Values estimated by a neural network for known or invented materials (not calculations):

| compound | space group | system | functional | result |
|---|---|---|---|---|
| Na3Au3As2 | R-3m | (01-15) surface | an ML model of the study of adsorption in HSE06+D4 (starting from r2SCAN's structures) | HSE06+D4 adsorption energy of hydrogen 0.2 eV |
| (0 0 1) intermetallic CaPt₃MgGa surface | P2/m, monoclinic | - | ML-r²SCAN | ΔE_NH₃* (r2SCAN) -1.0 eV |
| NiAgSb4 | P21/c | (010) surface | ML-RPBE | RPBE adsorption energy of OOH 3.9 eV |
| Na2CoCu2 | I41/amd | (101) surface | ML-RPBE | DFT (RPBE) adsorption energy for H* -0.2 eV |